Machine-learning estimates, not calculations

With estimated r2SCAN+rVV10, we obtain for tetragonal NbAs(101) deposited on rhombohedral KTbS2(0001) (remark: this method failed a lab check: work of separation) a W_sep of 0.32 J/m^2.
With estimated r2SCAN+rVV10, we obtain for cubic Ir2P(111) deposited on cubic Al(111) a W_sep of 3.73 J/m^2.
Calculations on Fm-3m Pd(111) on Pnma NiSi(011) with estimated r2SCAN+rVV10 yield a W_sep of 4.13 J/m^2.
With estimated r2SCAN+rVV10, we obtain for cubic TiW(100) [bcc (100)] deposited on hexagonal PtSb(10-11) a W_sep of 4.06 J/m^2.
Calculations on cubic Rh2P(110) deposited on cubic PrMg(110) with estimated r2SCAN+rVV10 yield a W_sep of 3.48 J/m^2.
Calculations on cubic Pb(100) deposited on orthorhombic SrCO3(101) with estimated r2SCAN+rVV10 (remark: this method failed a lab check: work of separation) yield a W_sep of 0.34 J/m^2.
Calculations on rhombohedral CaPtF6(01-12) deposited on rhombohedral CaCO3(10-11) with estimated r2SCAN+rVV10 yield a W_sep of 0.63 J/m^2.
Calculations on tetragonal TaRu(101) deposited on tetragonal LaCuOS(001) with estimated r2SCAN+rVV10 (remark: this method failed a lab check: work of separation) yield a W_sep of 2.43 J/m^2.
Calculations on Fm-3m Al(100) on Cmmm Ta5B6(111) with estimated r2SCAN+rVV10 yield a W_sep of 3.19 J/m^2.
With estimated r2SCAN+rVV10, we obtain for tetragonal Cr5B3(112) deposited on trigonal Er2O2Se(0001) (remark: this method failed a lab check: work of separation) a W_sep of 2.41 J/m^2.
Calculations on monoclinic CoGe(001) deposited on orthorhombic CuSe2(010) with estimated r2SCAN+rVV10 yield a W_sep of 2.05 J/m^2.
Calculations on cubic HfW2(111) deposited on cubic Ag(111) with estimated r2SCAN+rVV10 yield a W_sep of 3.19 J/m^2.